formula & space group & case & functional & remark & result \\
\hline
Ca$_2$ZnCrN$_4$ (calcium zinc chromium nitride) & Pmn2$_1$ & (110) facet, from the bulk band edges & ML-HSE06 hybrid DFT & - & E$_{vac}$ − E$_{VBM}$ 3.54 eV \\
Cs4TbLu3CdSe9 & P-1 & - & ML-r2SCAN meta-GGA & - & ε$_s$ 13.1 \\
PdSb in contact with ZnSe(110) & - & - & ML-r2SCAN meta-GGA & - & interface energy E$_{int}$ 0.91 J/m^2 \\
Rb$_3$NiO$_2$ (rubidium nickel oxide) & Fmm2 & - & ML-r2SCAN+rVV10 & - & formation energy per atom -1.10 eV per atom \\
ZnTeO$_4$ & P2/c & neutral vacancy on the O sublattice, O-rich & ML-DFT (PBEsol) & - & E$_{form}$ 1.87 eV \\
intermetallic CoMgCuAl (116) & I$\bar{4}$m2 & - & ML-r2SCAN meta-GGA & - & workfunction 4.06 eV \\
Bi$_4$O$_5$Se (01$\bar{1}$2) & P$\bar{3}$m1 & - & ML-RPBE & - & DFT (RPBE) adsorption energy for C* 4.35 eV \\
TmAgW2O8 & C2/m & neutral Ag vacancy, Ag-rich & ML-r2SCAN meta-GGA & - & E$_{form}$ 1.57 eV \\
a-Si$_{0.52}$Al$_{0.31}$Zr$_{0.17}$O$_x$N$_y$ (N/(N+O) = 0.21) & - & - & ML-r2SCAN with HSE06's shift & a learned potential made the glass; this method failed a lab check & estimated Tauc gap 4.40 eV \\
intermetallic Y$_3$Mg$_3$PtGa$_2$ & P$\bar{6}$2m & - & ML-r2SCAN meta-GGA & - & estimated band gap 0.00 eV \\
ordered W$_{0.5}$Mo$_{0.5}$TeSe & P$\bar{6}$m2 & substitutional Ir impurity at the Mo site & ML-r2SCAN+rVV10 with HSE06 band edges & further charges may be stable & (0/−) acceptor level above the valence band 0.80 eV \\
ruthenium & P6$_3$/mmc & dilute Au dopant & ML-r2SCAN meta-GGA & - & enthalpy of solution from the pure element 1.45 eV \\